Calculated results with some random noise added

monoclinic hafnia, C at the O position adjacent to Sr at the Hf position by approximate HSE06 hybrid DFT => E_b (positive = bound) for (C_O-Sr_Hf)^-3 formed from C_O^-1 + Sr_Hf^-2 -0.3 eV
beta-gallium(III) oxide, S at the O position adjacent to H at an interstitial site by approximate HSE06 hybrid DFT => E_b (positive = bound) for neutral defects 0.56 eV